ML estimates for known or invented materials (not first-principles results):

1. Ti3MgO7 (P21/m, monoclinic), vacant O site (VO), in the growth regime where the defect forms most readily: ML-r2SCAN with HSE06 band edges (remark: further charges may be stable) ΔHf (EF = E_VBM + Eg/2) -1.48 eV
2. La3Au3Bi4 (I-43d), Sb on Bi's site, in the growth that favours it most: ML-r2SCAN+rVV10 with HSE06 band edges (remark: further charges may be stable) ΔHf (EF = E_VBM + Eg/2) -0.01 eV